Machine-learning estimates, not calculations

Within estimated HSE06, a nearest-neighbor pair of a Ti_Sn substitution and fluorine substituting for oxygen in rutile SnO2 (remark: shallow levels aren't counted) is found to have a +2/+1 level below the conduction band minimum of 2.78 eV.
A vacancy left by a missing Ga atom next to B on the Zn sublattice in InGaZnO4 (P2/m) (an ordered alloy) was studied in ML-HSE06, where its binding energy for all-neutral constituents equals 2.09 eV.
Within ML-predicted r2SCAN, Se_O bound to a nearest-neighbour O vacancy in the 0 charge state in TiO2 (I41/amd) (anatase) is found to have a hopping barrier for long-range diffusion of 2.75 eV.
A vacancy of Zn next to a vacancy of Zn in zinc-blende ZnTe was studied in surrogate HSE06, where its binding energy for v_Zn(-1) + v_Zn(-1) → v_Zn–v_Zn(-2) equals 0.39 eV.
The nearest-neighbour configuration of Ti substituting for Si and the Na-on-Si substitution in zircon-type HfSiO4 was studied in ML-estimated HSE06, where its pair binding energy at total charge -4 equals -0.87 eV.
Cr_i^+1 in ZrO2 (P21/c) (monoclinic) was studied in ML-r2SCAN, where its hopping barrier for long-range diffusion equals 2.7 eV.
A Cd_Mg substitution paired with Y at a Mg site in MgO (Fm-3m) was studied in ML-estimated HSE06, where its binding energy for E_F pinned at mid-gap equals 0.05 eV.
Within surrogate HSE06, the +4 state of Ni(i) in In2O3 (bixbyite) is found to have an activation energy for migration of 1.47 eV.